# Learned estimates of DFT results for real and hypothetical materials

ML-r²SCAN+rVV10 with HSE06 band edges run on aluminum (100)/lithium iodide (100), coincidence cell 2 (remark: this method failed a lab check) finished: barrier height ΦBn = 2.93 eV
ML-r²SCAN+rVV10 with HSE06 band edges run on P-6m2 WN(0001) on Cmc21 Y3GaO6(110) (remark: this method failed a lab check) finished: barrier height ΦBn = 1.68 eV
ML-r²SCAN+rVV10 with HSE06 band edges run on ruthenium aluminide (100)/RbNdO2 (0001) (remark: this method failed a lab check; 4f levels left out) finished: barrier height ΦBn = 4.18 eV
ML-r²SCAN+rVV10 with HSE06 band edges run on P63/mmc Cd(0001) on P4mm BaTiO3(100) (remark: this method failed a lab check) finished: barrier height ΦBn = 0.07 eV
ML-r²SCAN+rVV10 with HSE06 band edges run on P63/mcm Ti5Si3(10-10) on P63/mmc SrAgP(10-10) (remark: this method failed a lab check) finished: barrier height ΦBn = 0.81 eV
ML-r²SCAN+rVV10 with HSE06 band edges run on silver (111)/KSnAs (10-10) (remark: this method failed a lab check) finished: barrier height ΦBn = 0.87 eV
ML-r²SCAN+rVV10 with HSE06 band edges run on cobalt monogermanide (100)/indium nitride (11-20) (remark: this method failed a lab check) finished: barrier height ΦBn = -0.72 eV
ML-r²SCAN+rVV10 with HSE06 band edges run on scandium dodecaboride (100)/tantalum pentoxide (100) (remark: this method failed a lab check) finished: barrier height ΦBn = 0.69 eV
ML-r²SCAN+rVV10 with HSE06 band edges run on Fm-3m YH2(111) on P21/c HfO2(10-1) (remark: this method failed a lab check) finished: barrier height ΦBn = 1.15 eV
ML-r²SCAN+rVV10 with HSE06 band edges run on R-3m Bi(01-12) on I4122 CdAs2(110) (remark: this method failed a lab check) finished: barrier height ΦBn = 0.35 eV
ML-r²SCAN+rVV10 with HSE06 band edges run on P-3m1 Ti2O(0001) on R-3 MgPSe3(0001) (remark: this method failed a lab check) finished: barrier height ΦBn = 1.76 eV
ML-r²SCAN+rVV10 with HSE06 band edges run on aluminum (100)/Sr2ZrO4 (001) (I4/mmm) (remark: this method failed a lab check) finished: barrier height ΦBn = 0.62 eV
ML-r²SCAN+rVV10 with HSE06 band edges run on SrAg5 (10-10)/Ba3P2O8 (0001) (remark: this method failed a lab check) finished: barrier height ΦBn = 2.61 eV
ML-r²SCAN+rVV10 with HSE06 band edges run on palladium monotelluride (10-10)/silica (100) (P4_12_12) (remark: this method failed a lab check) finished: barrier height ΦBn = 3.73 eV
ML-r²SCAN+rVV10 with HSE06 band edges run on CoGa (110)/cadmium chloride (0001) (remark: this method failed a lab check) finished: barrier height ΦBn = 0.72 eV
ML-r²SCAN+rVV10 with HSE06 band edges run on HfSiS (001)/silica (001) (I-42d) (remark: this method failed a lab check) finished: barrier height ΦBn = 3.06 eV
ML-r²SCAN+rVV10 with HSE06 band edges run on iron (110)/Sr5Sb4 (100) (Cmce) (remark: this method failed a lab check) finished: barrier height ΦBn = 0.29 eV
ML-r²SCAN+rVV10 with HSE06 band edges run on ZrIr3 (100)/zinc-blende boron antimonide (110) (remark: this method failed a lab check) finished: barrier height ΦBn = 1.06 eV
ML-r²SCAN+rVV10 with HSE06 band edges run on PdCu3 (100)/calcium fluoride (110) (remark: this method failed a lab check) finished: barrier height ΦBn = 3.98 eV
ML-r²SCAN+rVV10 with HSE06 band edges run on iridium (110)/Ag2BaS2 (0001) (remark: this method failed a lab check) finished: barrier height ΦBn = 0.24 eV
ML-r²SCAN+rVV10 with HSE06 band edges run on silver (111)/magnesium silicon nitride (010) (remark: this method failed a lab check) finished: barrier height ΦBn = 3.04 eV
ML-r²SCAN+rVV10 with HSE06 band edges run on molybdenum (110)/silver hexafluorotantalate (001) (remark: this method failed a lab check) finished: barrier height ΦBn = 1.59 eV
ML-r²SCAN+rVV10 with HSE06 band edges run on copper (111)/scandium tantalate (11-1), coincidence cell 2 (remark: this method failed a lab check) finished: barrier height ΦBn = 1.72 eV
ML-r²SCAN+rVV10 with HSE06 band edges run on Ta2Ni (211)/SrZn2As2 (10-11) (remark: this method failed a lab check) finished: barrier height ΦBn = 0.43 eV
ML-r²SCAN+rVV10 with HSE06 band edges run on tantalum diarsenide (100)/copper gallium oxide (11-20) (remark: this method failed a lab check) finished: barrier height ΦBn = 1.11 eV
ML-r²SCAN+rVV10 with HSE06 band edges run on actinium dihydride (110)/InSiTe3 (0001) (remark: this method failed a lab check) finished: barrier height ΦBn = 0.04 eV
ML-r²SCAN+rVV10 with HSE06 band edges run on titanium disilicide (010) (Cmcm)/gadolinium orthogallate (100) (remark: this method failed a lab check; 4f levels left out) finished: barrier height ΦBn = 1.71 eV
ML-r²SCAN+rVV10 with HSE06 band edges run on SrGa4 (101)/Ag2ZnSiS4 (010) (remark: this method failed a lab check) finished: barrier height ΦBn = 1.09 eV
ML-r²SCAN+rVV10 with HSE06 band edges run on niobium ditelluride (10-1)/zinc monoantimonide (010) (remark: this method failed a lab check) finished: barrier height ΦBn = 0.63 eV
ML-r²SCAN+rVV10 with HSE06 band edges run on scandium antimonide (100)/rubidium chloride (100) (remark: this method failed a lab check) finished: barrier height ΦBn = 1.87 eV
ML-r²SCAN+rVV10 with HSE06 band edges run on chrome carbide (001)/barium orthovanadate (01-12) (remark: this method failed a lab check) finished: barrier height ΦBn = 0.96 eV
ML-r²SCAN+rVV10 with HSE06 band edges run on TaRu (101)/magnesium silicide (110) (remark: this method failed a lab check) finished: barrier height ΦBn = 0.06 eV